Properties predicted by machine learning

| formula | symmetry | system | method | remark | result |
|---|---|---|---|---|---|
| amorphous Si79Ta21 oxide | - | - | ML-r2SCAN meta-GGA | a learned potential made the glass | formation energy -2.93 eV per atom |
| interface of potassium tantalate with YLuO3, pseudomorphic on SrHf0.75Ti0.25O3(001) | - | - | an ML model of a dielectric-dependent hybrid with spin–orbit coupling | this method failed a lab check | conduction-band offset (second layer minus the first layer) 3.04 eV |
| rubidium niobium selenide Rb2NbSe3 | P-1 | - | ML-r2SCAN and r2SCAN+rVV10 | - | ε∞ 4.31 |
| LaPt/alumina | - | - | ML-r2SCAN meta-GGA | a learned potential made the glass | work of separation W_sep without relaxation 2.33 J/m^2 |
| amorphous S12Te88 | - | - | ML-r2SCAN+D3 | a learned potential made the glass | estimated energy gap excluding band tails 0.86 eV |
| calcium iridium hydride Ca2IrH5 | I4mm | - | ML-HSE06 hybrid DFT | - | estimated bandgap 1.20 eV |
| hafnium tantalum silicide HfTa2Si6 | C222 | (0 3 1) face | ML-r2SCAN meta-GGA | - | surface energy 2.12 J/m^2 |
| Ac14Mg2U7Te3O50 | P-1 | - | ML-r2SCAN and PBEsol+U | - | total (electronic + ionic) dielectric constant 21.5 |
| V4SiN2 | Cmcm | neutral vacancy on the nitrogen sublattice (v_N), N-rich | ML-r2SCAN meta-GGA | - | formation energy 2.62 eV |
| Fm-3m PbTe(100) on P6222 CrSi2(10-10) | - | - | ML-r2SCAN+rVV10 with HSE06 band edges | - | valence-band offset (film minus the substrate) -0.32 eV |
| zinc silicon tin aluminum oxide glass (Si/(Zn+Si+Sn+Al) = 0.36, Sn/(Zn+Si+Sn+Al) = 0.13, Al/(Zn+Si+Sn+Al) = 0.04) | - | - | ML-r2SCAN+rVV10 | a learned potential made the glass | density (d) 4.29 g cm⁻³ |
| BaSr2SiO5(1 0 0) surface | Immm | from the bulk band edges | ML-HSE06 hybrid DFT | - | ionization energy 4.50 eV |
| ordered CsI0.5Br1.5 | Ibam | - | ML-r2SCAN+rVV10 | - | estimated bandgap 2.41 eV |
| W3Te2Se4 | P-6m2 | - | ML-r2SCAN and r2SCAN+rVV10 | - | ε∞ 12.4 |
| calcium iridium antimonide Ca2IrSb2 | C2/m | - | ML-r2SCAN+rVV10 | - | estimated bandgap 0.00 eV |
| strontium chloride (110) [Fm-3m]/boron phosphide (110) [F-43m] heterostructure | - | - | ML-r2SCAN+rVV10 with HSE06 band edges | - | valence-band offset (film minus the substrate) -2.34 eV |
| niobium carbide (100)/single-layer phosphorene junction | - | - | ML-r2SCAN+rVV10 | - | ideal work of separation (unrelaxed) 0.92 J/m^2 |
| tellurium zinc bismuth gallium oxide glass (Zn/(Te+Zn+Bi+Ga) = 0.3, Bi/(Te+Zn+Bi+Ga) = 0.21, Ga/(Te+Zn+Bi+Ga) = 0.06) | - | - | ML-r2SCAN+rVV10 | a learned potential made the glass | formation energy -1.34 eV per atom |
| amorphous Ga0.6Er0.4Se1.09N0.27 on 4H-SiC | - | - | ML-r2SCAN with hybrid band edges | a learned potential made the glass; this method failed a lab check; 4f levels left out | conduction band offset (CBO, the insulator relative to the semiconductor) 0.02 eV |
| Te-As-Sb-Se-Ge glass (21 at.% As, 7 at.% Sb, 7 at.% Se and 5 at.% Ge, balance Te) | - | - | an ML model of a learned potential | - | mass per unit volume 5.45 g cm⁻³ |
| titanium disilicide (001) [Cmcm] on zirconium carbide (100) [Fm-3m], lattice match 2 | - | - | ML-r2SCAN+rVV10 | this method failed a lab check | work of separation W_sep 2.19 J/m^2 |
| intermetallic YPd4Ir6Au2(1 0 0) surface | Cm | - | ML-RPBE | - | energy of adsorption of CO (GGA-RPBE) -1.12 eV |
| tantalum (100) [Im-3m] on cadmium diarsenide (110) [I4_122] | - | - | ML-r2SCAN+rVV10 with HSE06 band edges | this method failed a lab check | Schottky barrier Φn 0.18 eV |
| a-SiO2/(Zr,Al)Ox/a-HfO2 (Zr:Al = 75:25 in the interlayer) | - | - | ML-r2SCAN meta-GGA | a learned potential made the glass; this method failed a lab check; the HfO2 is largely crystalline | Vth change -0.028 V |